Surrogate-model predictions for known or invented materials (not simulated directly).

ML-r²SCAN predicts that Ni and Hg on each other's sites in MgNi8Hg3Ge4Te16 in P-1 (charge: 0) has an energy to exchange two nearby atoms of 0.87 eV.
ML-r²SCAN gives the Al–Y antisite pair in YAl₃N₄ in Cm (charge: 0) an energy to exchange two nearby atoms of -1.20 eV.
ML-r²SCAN gives the As–La antisite pair in La₆CAs₂ in P2₁/c (charge: 0) an energy to exchange two nearby atoms of 3.90 eV.
ML-r²SCAN predicts that the O–Cd antisite pair in SrCdP₂O₇ in P2₁/c (charge: 0) has an energy to exchange two nearby atoms of 6.34 eV.
ML-r²SCAN predicts that Ge and Cu on each other's sites in Cu3Ge in P63/mmc (charge: 0) has an energy to exchange two nearby atoms of 0.95 eV.
ML-r2SCAN+rVV10 gives the As–S antisite pair in As₂S₃ in R3̄m (charge: 0) an energy to exchange two nearby atoms of 1.41 eV.
ML-r²SCAN gives Be and Zn on each other's sites in Zn3BeTe4 in I-42m (charge: 0) an energy to exchange two nearby atoms of 0.07 eV.
ML-r²SCAN predicts that the Co–Sn antisite pair in Co₃Sn₂Se₂ in R3̄m (charge: 0) has an energy to exchange two nearby atoms of 3.86 eV.
ML-r²SCAN predicts that Sb and Mo on each other's sites in Mo2SbS2 in C2/m (charge: 0) has an energy to exchange two nearby atoms of 4.95 eV.
ML-r²SCAN gives Cl and Ac on each other's sites in AcWO4Cl in C2/m (charge: 0) an energy to exchange two nearby atoms of 7.41 eV.
ML-r²SCAN predicts that Ta and Mo on each other's sites in Ta5Mo3 in Im-3m (charge: 0) has an energy to exchange two nearby atoms of 0.08 eV.
ML-r²SCAN predicts that the Sn–Rh antisite pair in Rh₄SnSb in P2₁/m (charge: 0) has an energy to exchange two nearby atoms of 1.94 eV.